Surrogate-model predictions

orthorhombic Y3Ge4 (001) with a cubic Cu (100) overlayer / ML-predicted r²SCAN+rVV10 / interfacial work of separation: 2.26 J/m²
cubic TaC (100) with a cubic LaMg3 (111) overlayer / ML-predicted r²SCAN+rVV10 / interfacial work of separation: 2 J/m²
rhombohedral KYS2 (0001) with a hexagonal TaS2 (0001) overlayer / ML-predicted r²SCAN+rVV10 (remark: this method failed a lab check: work of separation) / interfacial work of separation: 0.41 J/m²
cubic V3Sn (100) with a tetragonal Fe2B (001) overlayer / ML-predicted r²SCAN+rVV10 / interfacial work of separation: 5.13 J/m²
hexagonal MoN (10-10) with a cubic Cr (100) overlayer / ML-predicted r²SCAN+rVV10 / interfacial work of separation: 3.72 J/m²
Pm-3m HfRu(110) on I41/amd ScPO4(110) / ML-predicted r²SCAN+rVV10 (remark: this method failed a lab check: work of separation) / interfacial work of separation: 1.36 J/m²
tetragonal NbAs (101) with a cubic Pt (110) overlayer / ML-predicted r²SCAN+rVV10 / interfacial work of separation: 3.93 J/m²
orthorhombic Gd3GaO6 (110) with a cubic Pd (100) overlayer / ML-predicted r²SCAN+rVV10 (remark: this method failed a lab check: work of separation) / interfacial work of separation: 1.6 J/m²
Pbcn V2C(010) on Pnma SrIn2O4(001) / ML-predicted r²SCAN+rVV10 (remark: this method failed a lab check: work of separation) / interfacial work of separation: 2.6 J/m²
orthorhombic Ni2Si (100) with a W (111) [Im-3m] overlayer / ML-predicted r²SCAN+rVV10 / interfacial work of separation: 5.44 J/m²
cubic LaRh2 (110) with a cubic V3Ge (110) overlayer / ML-predicted r²SCAN+rVV10 / interfacial work of separation: 4.74 J/m²
rhombohedral ZnTiO3 (0001) with a tetragonal Ta3B2 (110) overlayer / ML-predicted r²SCAN+rVV10 (remark: this method failed a lab check: work of separation) / interfacial work of separation: 2.31 J/m²